crystal & symmetry & system & functional & remark & (0/+) level relative to the valence band maximum [eV] \\
\hline
tetragonal Ba$_2$OSe & P4/nmm, No. 129 & vacancy on the Se sublattice & ML-r2SCAN+rVV10 with HSE06 band edges & further charges may be stable & 2.78 \\
monoclinic InPO$_4$ & P2/c, No. 13 & W incorporated on the P sublattice & ML-hybrid DFT (HSE06) & further charges may be stable & 3.81 \\
monoclinic YCS$_3$ & P2$_1$/m, No. 11 & C antisite on the S site & ML-hybrid DFT (HSE06) & further charges may be stable & 1.08 \\
CuAlO2 & R-3m & Al on Cu's site & ML-r2SCAN with HSE06 band edges & further charges may be stable & 1.75 \\
orthorhombic Sr$_3$B$_2$N$_4$ & Pnnm, No. 58 & P incorporated on the N sublattice & ML-r2SCAN with HSE06 band edges & further charges may be stable & 0.51 \\
tetragonal V$_2$ZrCaO$_8$ & I$\bar{4}$m2, No. 119 & F incorporated on the O sublattice & ML-hybrid DFT (HSE06) & further charges may be stable & 2.97 \\
orthorhombic Sr$_2$Si & Pnma, No. 62 & N incorporated on the Si sublattice & ML-hybrid DFT (HSE06) & further charges may be stable & 0.61 \\
SrSeO4 & I41/a & interstitial O & ML-r2SCAN with HSE06 band edges & further charges may be stable & 1.80 \\
Al4SnO7 & Pmn21 & Nd on Al's site & ML-DD-RSH-CAM & further charges may be stable; 4f levels left out & 1.39 \\
tetragonal SrBi$_2$O$_6$ & P4$_2$/mnm, No. 136 & Bi self-interstitial & ML-hybrid DFT (HSE06) & further charges may be stable & 1.18 \\
cubic PtCs$_2$Br$_6$ & Fm$\bar{3}$m, No. 225 & S incorporated on the Br sublattice & ML-hybrid DFT (HSE06) & further charges may be stable & 0.61 \\
Ba3Ga2N4 & C2/c & Ga on Ba's site & ML-r2SCAN with HSE06 band edges & further charges may be stable & 1.52 \\
cubic AlAs & F$\bar{4}$3m, No. 216 & Ge incorporated on the Al sublattice & ML-r2SCAN with HSE06 band edges & further charges may be stable & 1.89 \\
tetragonal CdGeN$_2$ & I$\bar{4}$2d, No. 122 & Mn incorporated on the Ge sublattice & ML-hybrid DFT (HSE06) & further charges may be stable & 1.08 \\
Sc2Ir2O7 & Fd-3m & interstitial O & ML-hybrid DFT (HSE06) & further charges may be stable & 0.21 \\
monoclinic ordered CuIn$_{0.875}$Al$_{0.125}$SeS & C2, No. 5 & F incorporated on the S sublattice & ML-DD-RSH-CAM & further charges may be stable & 1.64 \\
Ga2GeTe & I-42d & Te on Ge's site & ML-r2SCAN+rVV10 with HSE06 band edges & further charges may be stable & 1.10 \\
MgAs4 & P21/c & As vacancy & ML-DD-RSH-CAM & further charges may be stable & 0.36 \\
SnS & Pnma & Cl on S's site & ML-hybrid DFT (HSE06) & further charges may be stable & 1.18 \\
Rb3Sb & P63/mmc & Te on Sb's site & ML-DD-RSH-CAM & further charges may be stable & 0.94 \\
trigonal W$_2$InKO$_8$ & P$\bar{3}$m1, No. 164 & N incorporated on the O sublattice & ML-r2SCAN with HSE06 band edges & further charges may be stable & 1.37 \\
Li8N2Te & I41md & C on N's site & ML-hybrid DFT (HSE06) & further charges may be stable & 0.75 \\
BaWO4 & P21/c & C on O's site & ML-hybrid DFT (HSE06) & further charges may be stable & 3.24 \\
monoclinic In$_2$Si$_2$O$_7$ & C2/m, No. 12 & F incorporated on the O sublattice & ML-hybrid DFT (HSE06) & further charges may be stable & 4.53 \\
tetragonal CdTl$_2$SiS$_4$ & I$\bar{4}$2m, No. 121 & Tl antisite on the Si site & ML-hybrid DFT (HSE06) & further charges may be stable & 0.19 \\
triclinic RbZn$_2$HP$_2$O$_8$ & P$\bar{1}$, No. 2 & C incorporated on the O sublattice & ML-hybrid DFT (HSE06) & further charges may be stable & 3.02 \\
cubic Sn$_3$As$_4$ & P$\bar{4}$3m, No. 215 & Nb incorporated on the Sn sublattice & ML-hybrid DFT (HSE06) & further charges may be stable & 0.15 \\
tetragonal TaMg$_2$O$_4$ & I4$_1$/amd, No. 141 & vacancy on the O sublattice & ML-r2SCAN with HSE06 band edges & further charges may be stable & 0.76 \\
trigonal ordered Mg$_{0.5}$Cd$_{0.5}$Se & P3m1, No. 156 & Sm incorporated on the Cd sublattice & ML-DD-RSH-CAM & further charges may be stable; 4f levels left out & 2.95 \\
BiOCl & Pnma & Cl on O's site & ML-r2SCAN+rVV10 with HSE06 band edges & further charges may be stable & 3.56 \\
orthorhombic LiAsF$_6$·H$_2$O & Imma, No. 74 & vacancy on the O sublattice & ML-DD-RSH-CAM & further charges may be stable & 4.70 \\
tetragonal SnMgAs$_2$ & I$\bar{4}$2d, No. 122 & Sn self-interstitial & ML-hybrid DFT (HSE06) & further charges may be stable & 1.15 \\